Values estimated by a neural network for real and hypothetical materials (not first-principles results).

We ran ML-r2SCAN+SOC on Sc(SH)S in P2_1/m and found that its SOC-induced conduction-band spin splitting is 0.0 meV.
When RbAg2AsO4 in P3_221 is calculated with ML-r2SCAN+SOC, the SOC-induced conduction-band spin splitting is 0.0 meV.
When BaInClO6 in P312 is calculated with ML-r2SCAN+SOC, the SOC-induced conduction-band spin splitting is 0.0 meV.
We ran ML-r2SCAN+SOC on Na4Mg2Pb2AuCl13 in P1 and found that its SOC-induced conduction-band spin splitting is 102.2 meV.
We ran ML-r2SCAN+SOC on C14H10F2Na2O2 in C2/c and found that its SOC-induced conduction-band spin splitting is 0.0 meV.
We ran ML-r2SCAN+SOC on the rubidium thallium lead bromide RbTlPbBr6 in P312 and found that its SOC-induced conduction-band spin splitting is 0.8 meV.
We ran ML-r2SCAN+SOC on At2TeS3 in Cc and found that its SOC-induced conduction-band spin splitting is 129.5 meV.
We ran ML-r2SCAN+SOC on CsCdCl3 (cesium cadmium trichloride) in Pm-3m and found that its SOC-induced conduction-band spin splitting is 0.0 meV.